Estimates, from a fitted model

For each compound: ML-estimated band gap [eV]; ML-estimated temperature of fusion [K]; ML-estimated highest optical phonon frequency [cm⁻¹]; ML-estimated volume per atom [Å³ per atom]
K3Zr2P5S18 | 2.67 983 598 25.1
Rb4SbGa3Se7 | 2.12 960 282 31.1
Na6Se5Si | 2.81 1064 438 25.0
PbSn0.48Ti0.52O3 | 3.22 1508 701 13.10
Mg3Bi1.13Sb0.87 | 0.15 1141 242 26.9
Si0.99Ge0.01 (space group Ia-3) | 0.37 1326 504 18.93
Ca0.1Sr1.9InNbO6 | 3.59 2270 793 13.35
TiPt0.1Ni0.9W0.028O3 | 2.43 1851 752 10.19